# Properties predicted by machine learning (not simulated directly)

When amorphous La64Ta19Co17 oxide is calculated with ML-r2SCAN+rVV10 (remark: a learned potential made the glass), the tensile modulus is 84 GPa.
When a (010) slab of orthorhombic F2Mg5O4 in Pmn2_1 is calculated with ML-r2SCAN meta-GGA, the valence band maximum below the vacuum level is 5.71 eV.
We ran ML-r2SCAN meta-GGA on BaScNb7V7Au8 in P4 and found that its elastic shear modulus is 38.8 GPa.
When Hg0.0625Zn0.9375Se0.1875Te0.8125/GaAs0.125Sb0.875 on InAs(110) is calculated with ML-HSE06+SOC (remark: this method failed a lab check), the valence band discontinuity ΔEv (positive if higher in Hg0.0625Zn0.9375Se0.1875Te0.8125) is -0.78 eV.